Machine-learning estimates, not calculations

ML-estimated r2SCAN+rVV10 predicts that a cubic Bi2Sn2O7(110)/cubic ScNiSb(110) junction has a work of separation of 1.5 J/m2.

ML-estimated r2SCAN+rVV10 gives a tetragonal Pa(101)/hexagonal TaB2(10-11) junction a work of separation of 3.9 J/m2.

ML-estimated r2SCAN+rVV10 gives a cubic K(100)/cubic Ir3Ge7(100) junction a work of separation of 1.3 J/m2.

ML-estimated r2SCAN+rVV10 predicts that TiSi-terminated Ti5Si3(10−11) (Mn5Si3 structure) covered by Sr(111) (remark: this method has passed no lab check, and failed one on pairs that react) has a work of separation of 1.8 J/m2.

ML-estimated r2SCAN+rVV10 predicts that a cubic SmRh(110)/trigonal MgBr2(0001) junction (remark: this method failed a lab check: work of separation) has a work of separation of 0.4 J/m2.

ML-estimated r2SCAN+rVV10 gives a cubic Cs(100)/orthorhombic V3B4(110) junction a work of separation of 1.2 J/m2.

ML-estimated r2SCAN+rVV10 predicts that Ru(0001) on SiO2(100) (rutile structure) (remark: this method failed a lab check: a work of adhesion's change between two substrates) has a work of separation of 0.5 J/m2.

ML-estimated r2SCAN+rVV10 predicts that a cubic Ir3Ge7(110)/rhombohedral RbYS2(10-14) junction (remark: this method failed a lab check: work of separation) has a work of separation of 0.7 J/m2.